compound	space group	case	functional	remark	result
AgCuAl2Te4	I-4, #82	chromium incorporated on the copper sublattice, in the growth that favours it most	ML-r²SCAN+rVV10 with HSE06 band edges	further charges may be stable	formation energy (EF = Eg/2) 1.27 eV
SeO2	C2/c, #15	bromine incorporated on the selenium sublattice	ML-DD-RSH-CAM	further charges may be stable	(0/1-) level relative to the valence band maximum 3.33 eV
Li3GeBO5	P21/c, #14	(20-1) face	ML-GGA-PBEsol	-	VBM depth below vacuum 6.01 eV
Lu2S3	I4/mmm, #139	sulfur vacancy, in the growth that favours it most	ML-r²SCAN with HSE06 band edges	further charges may be stable	formation energy (EF = Eg/2) 0.16 eV